Machine-learning estimates, not calculations

surrogate r2SCAN+rVV10 gives P-6m2 WN(10-10) on a P4/nmm LaOF(101) substrate (remark: this method failed a lab check: work of separation) a work of separation of 1.22 J/m².